Surrogate-model predictions

HfO2 in Pca21, Pd migration by the interstitial mechanism, polar orthorhombic, charge +4 / ML-estimated HSE06 / migration barrier: 3.06 eV
diamond cubic Si in Fd-3m, interstitial Fe next to interstitial Mn / ML-predicted HSE06 / Eb (Fermi level in the middle of the gap, > 0 is attractive): 0.46 eV